Estimates, from a fitted model

# ML-estimated bulk modulus [GPa]; ML-estimated energy of formation [eV/atom]; ML-estimated melting temperature T_m [K]; ML-estimated Young's modulus E [gigapascals]
TmCrSb3 | 79, -0.51, 1300, 84
LiH2 | 18.1, -0.28, 470, 51
Mg4Ba2SiC2 | 50, -0.18, 1400, 85
Ta0.77W0.23B | 318, -0.76, 3400, 543
KFe3CoH6O8 | 54, -1.4, 890, 65
ScCaF5 | 67, -4.2, 1300, 98
Ta2AuC | 250, -0.43, 2400, 236
WPbY2Ba2O10 | 113, -2.9, 1800, 146
Fe2Sr9Si3O18 | 107, -3.1, 1800, 125
ScCe2NaSi2O9 | 127, -3.5, 2000, 156
KGa5S8 | 35.1, -1.1, 1300, 51
Cr2Ge2C | 144, -0.10, 1400, 174
CoKF4 | 44.6, -2.5, 980, 62
Ta2Te3MoO13 | 49.8, -2.0, 1200, 92
PtNa2Br6 | 15.6, -1.0, 680, 16.8
Ca6Mn3V4Re3O28 | 92, -2.5, 1400, 106
FeHo2B4 | 162, -0.64, 2100, 281
InF2 | 38.2, -2.4, 770, 38.4
Ca2.99Mg0.01Fe1.96Al0.04Ge3O12 | 145, -2.4, 1700, 186
Cs3GaCuF8 | 29.7, -2.8, 1000, 38.5
CaTe0.7Se0.3 | 44.1, -2.0, 2100, 68
Ca3P6N8O6 (P-3, no. 147) | 99, -1.8, 1400, 144
Fe2Ba4O7 (P21/c, no. 14) | 74, -2.6, 1800, 86
CdKB3S6 | 17.8, -0.73, 830, 25.7
BaY2H8 | 55, -0.63, 1200, 95
Cd6GeBi2Pt3O17 | 138, -1.2, 1400, 113
Ge0.7Pb0.3 | 58, 0.10, 690, 65
CrNiC2 | 215, 0.03, 1600, 276
ErSi7Ge13 | 79, -0.05, 1000, 107
SnBI | 31.5, -0.09, 800, 44.6
AgFe8Hf3 | 154, -0.19, 1800, 190
Ba1.6Sr0.4P2TeO9 | 56, -2.7, 1400, 73